# Predictions of a model fitted to DFT for known or invented materials

ScAlCO (space group P6_3mc), C-site In (InC), in the growth environment that most promotes this defect
functional: ML-r2SCAN with HSE06 band edges
remark: further charges may be stable
formation energy with Fermi level in mid gap: 5.7 eV

Ba4Ti3O10 (space group Fmm2), interstitial H (H_{i}), in the growth environment that most promotes this defect
functional: ML-r2SCAN with HSE06 band edges
remark: further charges may be stable
formation energy with Fermi level in mid gap: 0.4 eV

high-temperature barium germanate, Ba-site La (LaBa), in the growth environment that most promotes this defect
functional: ML-r2SCAN with HSE06 band edges
remark: further charges may be stable
formation energy with Fermi level in mid gap: -0.5 eV

CaMgF4 (space group Cmc2_1), Ca-site La (LaCa), in the growth environment that most promotes this defect
functional: ML-r2SCAN with HSE06 band edges
remark: further charges may be stable
formation energy with Fermi level in mid gap: -2.2 eV

ordered CdTe0.25Se0.75 (space group P-43m), Cd-site Li (LiCd), in the growth environment that most promotes this defect
functional: ML-r2SCAN+rVV10 with HSE06 band edges
remark: further charges may be stable
formation energy with Fermi level in mid gap: 0.5 eV

BeGeAs2 (space group I-42d), Li on Be's site, in the growth that favours it most
functional: ML-r2SCAN with HSE06 band edges
remark: further charges may be stable
formation energy with Fermi level in mid gap: 0.6 eV

Ge(SeO3)2 (space group Pa-3), Mo on Ge's site, in the growth that favours it most
functional: ML-r2SCAN with HSE06 band edges
remark: further charges may be stable
formation energy with Fermi level in mid gap: 0.6 eV

SrLa2O4 (space group Fd-3m), O-site Cl (ClO), in the growth environment that most promotes this defect
functional: ML-r2SCAN with HSE06 band edges
remark: further charges may be stable
formation energy with Fermi level in mid gap: -0.6 eV

OsTe2 (space group Pnnm), interstitial H, in the growth that favours it most
functional: ML-r2SCAN with HSE06 band edges
remark: further charges may be stable
formation energy with Fermi level in mid gap: 1.5 eV

HgGa4As4Se (space group R3m), interstitial H (H_{i}), in the growth environment that most promotes this defect
functional: ML-r2SCAN+rVV10 with HSE06 band edges
remark: further charges may be stable
formation energy with Fermi level in mid gap: 1.5 eV

CoHfTe3 (space group Pnma), vacancy on the Te sublattice (VTe), in the growth environment that most promotes this defect
functional: ML-r2SCAN with HSE06 band edges
remark: further charges may be stable
formation energy with Fermi level in mid gap: 2.2 eV

kesterite silver zinc tin sulfide, S-site N (NS), in the growth environment that most promotes this defect
functional: ML-r2SCAN with HSE06 band edges
remark: further charges may be stable
formation energy with Fermi level in mid gap: 3.5 eV

BaSn2O5 (space group Cmcm), Ba-site La (LaBa)
functional: an ML model of the study of a defect (r2SCAN, against HSE06's band edges)
remark: further charges may be stable
defect's formation energy in mid-gap, under the growth that favours it: -1.1 eV

ordered Hg0.5Zn0.5S (space group P-4m2), Zn-site Cu (CuZn), in the growth environment that most promotes this defect
functional: ML-r2SCAN with HSE06 band edges
remark: further charges may be stable
formation energy with Fermi level in mid gap: 0.3 eV

ordered Mg0.75Hg0.25Se (space group P-43m), Se-site As (AsSe), in the growth environment that most promotes this defect
functional: ML-r2SCAN+rVV10 with HSE06 band edges
remark: further charges may be stable
formation energy with Fermi level in mid gap: 2.1 eV

andalusite (Al2SiO5), interstitial H (H_{i})
functional: an ML model of the study of a defect (r2SCAN, against HSE06's band edges)
remark: further charges may be stable
defect's formation energy in mid-gap, under the growth that favours it: 1.3 eV